Estimates, from a fitted model

Note that the room-temperature ML-estimated bulk modulus of Cu$_6$Sn$_{4.8}$Sb$_{0.2}$ (No. 15) is 77 gigapascals.

Note that the room-temperature ML-estimated bulk modulus of Ta$_{0.01}$Zr$_{0.99}$C$_{0.94}$ is 215 gigapascals.